Calculated results with some random noise added

approximate HSE06 gives a nearest-neighbor pair of a Ti_Mo substitution and phosphorus in place of one sulfur atom in molybdenite (MoS2) [P63/mmc] (remark: P_S–Ti_Mo(-3) may not be converged) a -2/-3 transition level relative to the CBM (downward) of 0.3 eV.
approximate HSE gives a vacant carbon site adjacent to a vanadium-on-silicon substitution in 4H-SiC [P63mc] an E_CBM - E(+2/+1) of 2.28 eV.
approximate HSE06 gives substitutional Si on the Hf site next to the Ti-on-Hf substitution in m-HfO2 a ε(-1/-2) measured down from the conduction band edge of 0.64 eV.
approximate HSE06 predicts that the As_Si-C_O pair in α-quartz SiO2 (remark: As_Si–C_O can rearrange into a lower defect) has a depth of the 0/-1 level below the CBM of 2.23 eV.